amorphous Ni74Ta17Si9 oxide | ML-r²SCAN+rVV10 (remark: a learned potential made the glass) | tensile modulus 101 GPa
CaZn$_{2}$Cl$_{6}$ [C2/m, No. 12] | ML-r²SCAN+rVV10 | effective mass (holes) 2.36 m0
Rb$_{7}$SrSb$_{7}$Te$_{7}$O$_{43}$ [C2, No. 5] | ML-DFT-r2SCAN | electron effective mass 0.54 m0
Rb2Sn2Te3 [C2/c], at 300 K | ML-r²SCAN+rVV10 | isotopically pure lattice thermal conductivity 0.36 W/(m K)
Ga$_{3}$O$_{4}$ [R3m, No. 160], (11-26) slab | ML-DFT-r2SCAN | surface energy σ 0.87 J m-2
BiOF [P4/nmm, No. 129], O$_{\mathrm{i}}$ center, defect formation energy minimized over growth conditions | ML-r²SCAN+rVV10 with HSE06 band edges (remark: further charges may be stable) | E$_{form}$ (E$_{F}$ at midgap) 1.65 eV
MoNiCu$_{2}$ [Pmmn, No. 59] | ML-DFT-r2SCAN | estimated E$_{g}$ 0.00 eV
tetragonal CuGaS$_{2}$(101)/wurtzite-stannite Cu$_{2}$ZnSiS$_{4}$(010) | ML-r²SCAN+rVV10 with HSE06 band edges | hole barrier from the film into the substrate 0.16 eV
glassy Si$_{0.85}$Ca$_{0.15}$O$_{1.368}$N$_{0.321}$ | ML-r²SCAN+rVV10 (remark: a learned potential made the glass) | tensile modulus 90 GPa
In0.625Ga0.375Sb/In0.4375Al0.5625Sb on InP(001) | ML-HSE06 + SOC (remark: this method failed a lab check) | hole barrier from the first layer into the second layer 0.32 eV
KCr3S5 [C2/m], (021) surface, from the bulk band edges | ML-r²SCAN+rVV10 | E$_{vac}$ − E$_{VBM}$ 4.87 eV
a-SiO$_{2}$/a-HfO$_{2}$ (oxide layer: 50% Ba + 50% Tl, 10.9×10¹⁴ cations/cm²) | ML-DFT-r2SCAN (remark: a learned potential made the glass; this method failed a lab check; the HfO2 is largely crystalline) | ΔV$_{T}$ -1.284 V
K(O$_{2}$)$_{4}$F$_{6}$ [P-1, No. 2] | ML-DFT-HSE06 | estimated E$_{g}$ 1.83 eV
Sr$_{4}$O(PO$_{4}$)$_{2}$ [P2$_{1}$, No. 4], (001) slab, from the bulk band edges | ML-DFT-r2SCAN | E$_{vac}$ − E$_{VBM}$ 4.65 eV
YPd$_{4}$As$_{2}$ [Cmmm, No. 65] | ML-DFT-PBEsol | modulus of rigidity 39.3 GPa
Ho3MgIn2Si2Pd9 [P3m1] | ML-DFT-r2SCAN (remark: 4f levels left out) | estimated E$_{g}$ 0.00 eV